Task: estimate the ML model of a dielectric-dependent hybrid with spin–orbit coupling result for the β-AlIn0.25Ga0.75O3/β-Ga2O3 heterojunction, pseudomorphic on β-In0.25Ga1.75O3(010) (remark: this method failed a lab check).
Answer: CBO (β-Ga2O3 − β-AlIn0.25Ga0.75O3) -0.6 eV

Q: What does ML-hybrid DFT (HSE06) give for amorphous Si20Ga7Se73 (remark: a learned potential made the glass)?
A: The predicted Eg (without band tails) is 2.5 eV.